Surrogate-model predictions for known or invented materials (not simulated directly)

[ML-r2SCAN+rVV10] film of RbLaO2(10-14) on ZrSi2(021) (remark: this method failed a lab check): separation work = 1.06 J m-2
[ML-r2SCAN+rVV10] Fm-3m Co2MnSi(110) on I-4 Ni3P(100) (remark: this method failed a lab check): separation work = 3.80 J m-2
[ML-r2SCAN+rVV10] film of La2Sn2O7(100) on BaTe3(001) (remark: this method failed a lab check): separation work = 1.07 J m-2
[ML-r2SCAN+rVV10] Imma MgB7(011) on Fm-3m Rb2O(100) (remark: this method failed a lab check): separation work = 0.60 J m-2
[ML-r2SCAN+rVV10] film of cubic C(111) on Al5C3N(0001) (remark: this method failed a lab check): separation work = 2.48 J m-2
[ML-r2SCAN+rVV10] film of Cu3Au(111) on trigonal La2O3(0001) (remark: this method failed a lab check): separation work = 0.95 J m-2
[ML-r2SCAN+rVV10] film of CaF2(110) on InGaAs2(100) [zincblende (110)] (remark: this method failed a lab check): separation work = 0.58 J m-2
[ML-r2SCAN+rVV10] film of Pb(100) on Sr2Ru3O10(110) (remark: this method failed a lab check): separation work = 1.98 J m-2
[ML-r2SCAN+rVV10] I4/mmm Pt2Si(100) on Pm-3n V3Si(100) (remark: this method failed a lab check): separation work = 4.06 J m-2
[ML-r2SCAN+rVV10] film of In(110) on NiF2(101) (remark: this method failed a lab check): separation work = 0.61 J m-2
[ML-r2SCAN+rVV10] Pm-3m HoMg(110) on Pmc21 AlGaN2(100) [wurtzite (11-20)], fit 2 (remark: this method failed a lab check): separation work = 2.55 J m-2
[ML-r2SCAN+rVV10] film of Nb4N5(100) on PdAs2(100) (remark: this method failed a lab check): separation work = 1.65 J m-2
[ML-r2SCAN+rVV10] P4/mbm Nb3Si2(110) on P63/mmc MoS2(0001) (remark: this method failed a lab check): separation work = 1.67 J m-2
[ML-r2SCAN+rVV10] film of Ca3SiO(001) on monoclinic Ga2O3(100) (remark: this method failed a lab check): separation work = 1.07 J m-2
[ML-r2SCAN+rVV10] film of NbFeSb(100) on Ru2Si(010) (remark: this method failed a lab check): separation work = 3.87 J m-2
[ML-r2SCAN+rVV10] Im-3m Ta(111) on Cmcm Ta3N5(110) (remark: this method failed a lab check): separation work = 3.37 J m-2
[ML-r2SCAN+rVV10] film of Ta(111) on FePt(001), lattice match 2 (remark: this method failed a lab check): separation work = 4.97 J m-2
[ML-r2SCAN+rVV10] Ibam SiSe2(010) on P3121 O(10-10) (remark: this method failed a lab check): separation work = 0.27 J m-2
[ML-r2SCAN+rVV10] Pca21 ZrO2(100) on Pnma ScAlO3(100) (remark: this method failed a lab check): separation work = 2.78 J m-2
[ML-r2SCAN+rVV10] Pm-3m ThRh3(100) on Pnma PtSi(011), fit 3 (remark: this method failed a lab check): separation work = 4.40 J m-2
[ML-r2SCAN+rVV10] film of rhombohedral Al2O3(01-12) on NdPdBi(110) (remark: this method failed a lab check): separation work = 1.08 J m-2
[ML-r2SCAN+rVV10] film of Ir(111) on ilmenite-type CaSnO3(0001) (remark: this method failed a lab check): separation work = 0.65 J m-2
[ML-r2SCAN+rVV10] Fm-3m LiBr(100) on P6222 NbGe2(10-10) (remark: this method failed a lab check): separation work = 0.71 J m-2
[ML-r2SCAN+rVV10] film of Ag(110) on ilmenite-type CaSnO3(01-12) (remark: this method failed a lab check): separation work = 0.99 J m-2